Machine-learning estimates, not calculations

| Formula | Theory | Remark | Work of separation W_sep [J/m^2] |
|---|---|---|---|
| CuPd (110) bonded to WSi₂ (110) | ML-predicted r²SCAN+rVV10 | this method has passed no lab check, and failed one on pairs that react | 3.88 |
| Pb₂ZrTiO₆ (110) [perovskite (100)] on BaCu₂O₂ (001) | ML-predicted r²SCAN+rVV10 | - | 2.4 |
| Cr₃Si (100) on LaTe (100) | ML-predicted r²SCAN+rVV10 | - | 2.45 |
| Sc (0001) bonded to Al-terminated Ta₂AlC (0001) | ML-predicted r²SCAN+rVV10 | this method has passed no lab check, and failed one on pairs that react | 3.11 |
| Ti (0001) on Ba₂ZnBi₂ (010) | ML-predicted r²SCAN+rVV10 | this method failed a lab check: work of separation | 1.61 |
| W₂C (111) on MgH₂ (110) | ML-predicted r²SCAN+rVV10 | this method failed a lab check: work of separation | 2.54 |
| Mo(110) on ZrSi2(001) (C49 structure) | ML-predicted r²SCAN+rVV10 | this method has passed no lab check, and failed one on pairs that react | 4.02 |
| Pbcn W2C(101) on P63/mcm Hf5Ge3(0001) | ML-predicted r²SCAN+rVV10 | - | 4.57 |
| Pt (100) on AgAlS₂ (110) | ML-predicted r²SCAN+rVV10 | this method failed a lab check: work of separation | 2.1 |
| Cmcm SrSn(010) on Pbcn W2C(010) | ML-predicted r²SCAN+rVV10 | - | 2.26 |
| Ti₅Al₂C₃ (0001) on YCuS₂ (100) | ML-predicted r²SCAN+rVV10 | this method failed a lab check: work of separation | 2.08 |
| CuSe₂ (001) on α-W (100) | ML-predicted r²SCAN+rVV10 | - | 3.77 |
| Pm-3m Sr3BiN(110) on I4/mmm K2UO4(001) | ML-predicted r²SCAN+rVV10 | - | 0.66 |
| AgLaOS (001) on Si₃Ge (110) [diamond structure (100)] | ML-predicted r²SCAN+rVV10 | - | 2.36 |
| I4/mmm Pa(110) on Im-3m Cs(100) | ML-predicted r²SCAN+rVV10 | - | 0.71 |
| W₂B (211) on Mo₂B (211) | ML-predicted r²SCAN+rVV10 | - | 6.04 |
| NiAl(110) on Mg-ended KMgF3(001) (cubic perovskite structure) | ML-predicted r²SCAN+rVV10 | this method failed a lab check: a work of adhesion's change between two substrates | 0.6 |
| In (101) on TaNi₂ (110) | ML-predicted r²SCAN+rVV10 | - | 2.6 |
| Sr₂GeSe₄ (010) on CsAu (110) | ML-predicted r²SCAN+rVV10 | - | 0.6 |
| Fddd Ag2SeO4(111) on P4/nmm PbClF(001) | ML-predicted r²SCAN+rVV10 | - | 0.41 |
| NiSb (101̄0) on Cu₃TaSe₄ (100) | ML-predicted r²SCAN+rVV10 | this method failed a lab check: work of separation | 0.7 |
| HoNiSb (110) on YF₃ (010) | ML-predicted r²SCAN+rVV10 | - | 0.8 |
| Ba₃Nb₂O₈ (0001) on LaInO₃ (110) | ML-predicted r²SCAN+rVV10 | - | 1.26 |
| YB₄ (001) on CaO₂ (001) | ML-predicted r²SCAN+rVV10 | this method failed a lab check: work of separation | 6.1 |
| Lu₂Si₂O₇ (110) on CuInSe₂ (101) | ML-predicted r²SCAN+rVV10 | - | 0.4 |
| P-3m1 La2O3(0001) on R-3 CrCl3(0001) | ML-predicted r²SCAN+rVV10 | - | 0.27 |
| Rh (111) on KZnF₃ (100) | ML-predicted r²SCAN+rVV10 | this method failed a lab check: work of separation | 1.05 |
| VTc (100) on Ir₂P (100) | ML-predicted r²SCAN+rVV10 | - | 6.04 |
| MgSc₂S₄ (110) on La₂TiO₅ (001) | ML-predicted r²SCAN+rVV10 | - | 1.21 |
| Li₃NbO₄ (100) on cubic CdS (100) | ML-predicted r²SCAN+rVV10 | - | 0.57 |
| α-W (100) on SrHBr (001) | ML-predicted r²SCAN+rVV10 | this method failed a lab check: work of separation | 0.66 |
| W₂C (111) on AlGaN₂ (110) [wurtzite (10-10)] | ML-predicted r²SCAN+rVV10 | this method failed a lab check: work of separation | 2.8 |